Q: What does ML-r2SCAN give for CuSb2 (copper antimonide) (Fm-3m, cubic)?
A: The width of the largest phonon bandgap is 3 cm^-1.

Task: estimate the ML-r2SCAN result for MnB2SeS3 (P1, triclinic).
Answer: width of the largest phonon bandgap 80 cm^-1

Q: What does ML-r2SCAN give for KPtIO6 (P312)?
A: The width of the largest phonon bandgap is 144 cm^-1.

Task: estimate the ML-r2SCAN result for Sr2Co2ScN3 (strontium cobalt scandium nitride) (Pmc21, orthorhombic).
Answer: width of the largest phonon bandgap 120 cm^-1

Q: What does ML-r2SCAN give for ErBS3 (P21/c, monoclinic)?
A: The width of the largest phonon bandgap is 256 cm^-1.

Task: estimate the ML-r2SCAN result for Pb2HgO3 (lead mercury oxide) (P-3m1, trigonal).
Answer: width of the largest phonon bandgap 40 cm^-1

Q: What does ML-r²SCAN+rVV10 give for Na2P3 (sodium phosphide) (Fmmm, orthorhombic)?
A: The width of the largest phonon bandgap is 113 cm^-1.

Task: estimate the ML-r²SCAN+rVV10 result for Gd4In2Po2SeS6 (I-4, tetragonal).
Answer: width of the largest phonon bandgap 16 cm^-1

Q: What does ML-r2SCAN give for Pb3Ni3(TeO6)(AsO4)2 (P321, trigonal)?
A: The width of the largest phonon bandgap is 130 cm^-1.

Task: estimate the ML-r2SCAN result for Zr2Ta3SbCN2 (P-6m2, hexagonal).
Answer: width of the largest phonon bandgap 186 cm^-1

Q: What does ML-r²SCAN+rVV10 give for TlScHfSe4 (thallium scandium hafnium selenide) (Pnma, orthorhombic)?
A: The width of the largest phonon bandgap is 2 cm^-1.

Q: What does ML-r2SCAN give for SbRh3B (Pm-3m, cubic)?
A: The width of the largest phonon bandgap is 218 cm^-1.